Approximate values from a learned model for known or invented materials

Task: estimate the ML-HSE06 result for a (100)-oriented surface of Ge1 Se6 Ti1 [C2/m] (from the bulk band edges).
Answer: ionization energy 5.34 eV

Task: estimate the ML-r2SCAN+rVV10 result for melt-quenched amorphous (La2O3)0.338(HfO2)0.496(Y2O3)0.165 (remark: a learned potential made the glass).
Answer: Young's modulus 102 GPa

Task: estimate the ML-r2SCAN result for a neutral vacant Y site in Bi1 Sn1 Y2 [Cmcm] (Y-rich limit).
Answer: formation energy 2.73 eV

Task: estimate the ML-r2SCAN result for the (10-11) surface of Y2Si3O9 [P63/m] (from the bulk band edges).
Answer: ionization energy 7.19 eV

Q: What does ML-r2SCAN give for amorphous Co78Si22 oxide (remark: a learned potential made the glass)?
A: The static dielectric constant is 10.5.

Task: estimate the ML-r2SCAN+rVV10 result for Sn2MnO2I2 [C2/m].
Answer: shear modulus 15.3 GPa

Task: estimate the ML-r2SCAN+rVV10 result for W (110)/BiOCl (001) (remark: this method failed a lab check).
Answer: work of separation 0.66 J/m²

Q: What does ML-r2SCAN give for As3 H4 Mn1 N1 Te6 [R3]?
A: The bulk modulus is 16.0 GPa.